Machine-learning estimates for known or invented materials.

We ran ML-r2SCAN on BaInF6 (space group P-1) and found that its bulk modulus K is 43 GPa.
When MgV4AlC2 (space group P-6m2) is calculated with ML-r2SCAN, the bulk modulus K is 153 GPa.